Surrogate-model predictions

According to surrogate r2SCAN+rVV10, the A15 Nb3Te(110)/cubic YMg(110) interface has an ideal work of separation (W_sep) of 2.95 J m-2. According to surrogate r2SCAN+rVV10, the cubic ScS(100)/half-Heusler HoNiSb(110) interface (remark: this method failed a lab check: work of separation) has an ideal work of separation (W_sep) of 1.25 J m-2. According to surrogate r2SCAN+rVV10, Pm-3n Mo3Ge(110) on P63/mmc Lu(10-11) has an ideal work of separation (W_sep) of 3.84 J m-2. At the surrogate r2SCAN+rVV10 level, the CdI2-type PdTe2(0001)/cubic Laves phase YRh2(111) interface shows an ideal work of separation (W_sep) of 2.49 J m-2. According to surrogate r2SCAN+rVV10, the tetragonal TiGa3(112)/CrSi2-type TaGe2(10-11) interface has an ideal work of separation (W_sep) of 2.35 J m-2. According to surrogate r2SCAN+rVV10, Fd-3m YPt2(110) on Fm-3m TiC(100) has an ideal work of separation (W_sep) of 2.68 J m-2. According to surrogate r2SCAN+rVV10, Fm-3m YH2(111) on Pbam Y4C5(010) has an ideal work of separation (W_sep) of 2.52 J m-2. At the surrogate r2SCAN+rVV10 level, the orthorhombic Cr3C2(101)/cubic NbO(100) interface shows an ideal work of separation (W_sep) of 4.52 J m-2.